Approximate values: calculated results with some random noise added.

Based on approximate r²SCAN, the bulk-to-interface segregation energy ΔE_seg (Si0.25Ge0.75 bulk reference) for C substituting for Ge or Si at the interface of Ge grown on Si0.25Ge0.75(001) (0.79×10¹⁴ per cm²) (remark: the alloy is an ordered stand-in) is estimated at 0.10 eV.
For diffusion of interstitial S in silicon (net charge 0), the approximate HSE06 3D migration barrier is 1.60 eV.
Estimated binding energy (neutral defects, energy released on pairing) for Hf-site Si adjacent to Hf-site Mg (SiHf–MgHf) in monoclinic hafnia (P2_1/c) (remark: the host may rearrange around Mg_Hf–Si_Hf(0)) (approximate HSE06): about 0.41 eV.
The approximate HSE06 value of the highest transition-state energy among solute hops for migration of the N_O–Vac_O pair in β-gallium(III) oxide (singly negative) is about 3.33 eV.
Note on a Si vacancy defect adjacent to C-site P (VSi–PC) in 4H-silicon carbide (remark: P_C–v_Si can rearrange into a lower defect; v_Si(-4) may not be converged; v_Si can rearrange into a lower defect): binding energy ((P_C–Vac_Si)′′′ formed from P_C• + Vac_Si′′′′, energy released on pairing) with approximate HSE06 is 4.15 eV.
If you need the band alignment shift δ(E_Ge − E_Si) for substitutional Pb on Ge or Si sites at the Ge/Si(111) interface (1.95×10¹⁴ per cm²), approximate r²SCAN gives about 0.00 eV.
The approximate r²SCAN number for the energy relative to the main interface site (Ga site, third atomic layer of GaN) of the Sc-on-Al or Sc-on-Ga substitutional defect at the interface of AlN on (0001) GaN (2.85×10¹⁴ per cm²) is 0.10 eV.
[approximate r2SCAN (VASP, relaxed, k points: 4)] The dopant segregation energy referenced to the bulk for As for Si in plane 3 (site 2, with 2 Ge and 2 Si as neighbours) at a contact of amorphous Ti0.50(Si,Ge)0.50 on Si0.5Ge0.5, sample 12 is -0.62 eV.
Note on Mo0.25W0.75Se2/PtSe2 bilayer (remark: this method failed a lab check: barrier for holes): VBM of PtSe2 relative to Mo0.25W0.75Se2 with approximate r2SCAN+rVV10 with HSE06 band edges is about -0.62 eV.
